These calculated values have been blurred a little, so none is exact

Crystal, Symmetry, Case, Method, Remark, Result
α-aluminium oxide, -, Mg(Al)–Mg(Al) center, approximate DFT-HSE06, -, complex binding energy for (Mg(Al)-Mg(Al))[+] from Mg(Al)[0] + Mg(Al)[+] (> 0 is attractive) 0.06 eV
monoclinic zirconium oxide, No. 14, Ga(Zr)–Sc(Zr) center, approximate DFT-HSE06, -, complex binding energy for Fermi energy at the conduction band edge (> 0 is attractive) -0.01 eV
monoclinic hafnium dioxide, -, C(O)–F(O) center, approximate DFT-HSE06, C_O–F_O(+7) has rearranged away from the named sites; C_O–F_O(+7) may not be converged; C_O–F_O(+5) may not be converged, E(5+/7+) - E_VBM 2.14 eV
wurtzite GaN, P63mc, O on N's site next to P on N's site, approximate DFT-HSE06, -, complex binding energy for neutral pair from neutral constituents (> 0 is attractive) -0.34 eV